# Estimates from a network trained on simulations for real and hypothetical materials

ML-r2SCAN+rVV10 gives cobalt sulfarsenide (010) (Pca21) covered by vanadium aluminum carbide (10-10) (P63/mmc) (remark: this method failed a lab check) a work of separation W_sep of 1.5 J/m².
ML-r2SCAN+rVV10 gives Cu2HgGeS4(001) (I-42m) covered by CuAl(001) (C2/m) (remark: this method failed a lab check) a work of separation W_sep of 1.5 J/m².
ML-r2SCAN+rVV10 gives strontium pyroborate (001) (P21/c) covered by bismuth diselenide (100) (C2/m) (remark: this method failed a lab check) a work of separation W_sep of 0.7 J/m².
ML-r2SCAN+rVV10 gives KTbS2(10-14) (R-3m) covered by cesium lead fluoride (100) (Pm-3m) (remark: this method failed a lab check) a work of separation W_sep of 0.8 J/m².
ML-r2SCAN+rVV10 gives Sr3SnO(100) (Pm-3m) covered by Pb2OClF(010) (Cmme) (remark: this method failed a lab check) a work of separation W_sep of 1.0 J/m².
ML-r2SCAN+rVV10 predicts that scandium vanadate (101) (I41/amd) covered by aluminum(111) (Fm-3m), coincidence cell 2 (remark: this method failed a lab check) has a work of separation W_sep of 0.8 J/m².
ML-r2SCAN+rVV10 predicts that I4/mcm W5Si3(101) on I-43m Ca4Al6O13(100) (remark: this method failed a lab check) has a work of separation W_sep of 1.4 J/m².
ML-r2SCAN+rVV10 predicts that titanium monosilicide (001) (Pnma) covered by BaAu2P4(001) (Fddd) (remark: this method failed a lab check) has a work of separation W_sep of 2.0 J/m².
ML-r2SCAN+rVV10 predicts that molybdenum disulfide (0001) (P63/mmc) covered by cobalt monoboride (110) (Pnma) (remark: this method failed a lab check) has a work of separation W_sep of 1.1 J/m².
ML-r2SCAN+rVV10 gives P42/mnm CrO2(100) on P213 PdGa(100) (remark: this method failed a lab check) a work of separation W_sep of 1.6 J/m².
ML-r2SCAN+rVV10 gives lanthanum oxyfluoride (001) (P4/nmm) covered by barium iodide (101) (Pnma) (remark: this method failed a lab check) a work of separation W_sep of 0.7 J/m².
ML-r2SCAN+rVV10 gives P-3m1 CaI2(0001) on P-1 Te3SeO8(001) (remark: this method failed a lab check) a work of separation W_sep of 0.2 J/m².